{"formula": "monoclinic YNbO4(22-1)/β-BaO2H2(10-1)", "xc": "ML-r²SCAN+rVV10 with HSE06 band edges", "VBO (YNbO4 relative to BaO2H2) [eV]": 0.0}
{"formula": "SnB4Pb", "sg": "P-6", "xc": "ML-DFT-r2SCAN", "estimated bandgap [eV]": 0.0}
{"formula": "NbSe2/1L GeS", "xc": "ML-r²SCAN+rVV10 with HSE06 band edges", "remark": "this method failed a lab check", "electron Schottky barrier [eV]": 2.1}
{"formula": "Sr5Cu12MnSn6Se24", "sg": "C2", "case": "(010) surface", "xc": "ML-DFT-r2SCAN", "surface energy γ [J/m^2]": 0.4}
{"formula": "Li9InMo6O24", "sg": "R-3", "case": "(11-20) surface", "xc": "ML-DFT-r2SCAN", "valence band maximum below the vacuum level [eV]": 7.8}
{"formula": "Sr2Mg2TeSeF4", "sg": "C2/m", "xc": "ML-DFT-r2SCAN", "ε_elec from r2SCAN": 3.8}
{"formula": "W(111)/1L arsenene", "xc": "ML-r²SCAN+rVV10 with HSE06 band edges", "remark": "this method failed a lab check", "electron Schottky barrier [eV]": 1.2}
{"formula": "orthorhombic Ba2PdF6(100)/orthorhombic BaZnOS(011)", "xc": "ML-r²SCAN+rVV10 with HSE06 band edges", "VBO (Ba2PdF6 relative to BaZnOS) [eV]": -2.2}
{"formula": "cubic SrS(100)/tetragonal XeF2(101) junction", "xc": "ML-r²SCAN+rVV10", "remark": "this method failed a lab check", "work of separation [J/m^2]": 0.7}
{"formula": "amorphous Zn58Mg27Ti15 oxide", "xc": "ML-r²SCAN+rVV10", "remark": "a learned potential made the glass", "Young's modulus of elasticity [GPa]": 102}
{"formula": "Y0.5Bi0.5InO3/BaTiO3 on Ba0.5Sr0.5TiO3(001)", "xc": "an ML model of a dielectric-dependent hybrid+SOC", "remark": "this method failed a lab check", "CBO (BaTiO3 relative to Y0.5Bi0.5InO3) [eV]": -1.6}
{"formula": "Sr0.5Ca0.5HfO3/SrSnO3 on KTaO3(001)", "xc": "an ML model of a dielectric-dependent hybrid+SOC", "remark": "this method failed a lab check", "CBO (SrSnO3 relative to Sr0.5Ca0.5HfO3) [eV]": -2.2}